Surrogate-model predictions

With ML-predicted r2SCAN+rVV10, we obtain for cubic AuZn(100) with a tetragonal V8N(100) overlayer an interface separation energy of 3.65 J/m².
With ML-predicted r2SCAN+rVV10, we obtain for P6/mmm NdGa2(10-11) on F-43m VFeSb(110) (remark: this method failed a lab check: work of separation) an interface separation energy of 2.79 J/m².
Calculations on P-31m SrSb2O6(11-20) on R-3 La4Ti3O12(0001) with ML-predicted r2SCAN+rVV10 yield an interface separation energy of 1.38 J/m².
With ML-predicted r2SCAN+rVV10, we obtain for P63/mcm Ta5N6(0001) on P4/mmm CoPt(001) an interface separation energy of 2.91 J/m².